Estimates for ideal, clean interfaces

Task: estimate the estimated r²SCAN+rVV10 result for the ScN (001)–Be (0001) interface (remark: this method failed its lab check).
Answer: work of separation W_sep 1.35 J m-2

Task: estimate the estimated r²SCAN+rVV10 result for BaMoO3 (100) on top of Bi2O2Se (103) (remark: this method failed a lab check: work of separation).
Answer: work of separation W_sep 1.56 J m-2

Q: What does estimated r²SCAN+rVV10 give for HfSi (110) on top of bcc W (100)?
A: The work of separation W_sep is 4.55 J m-2.

Q: What does estimated r²SCAN+rVV10 give for V (100) on top of TiO (20-1)?
A: The work of separation W_sep is 4.47 J m-2.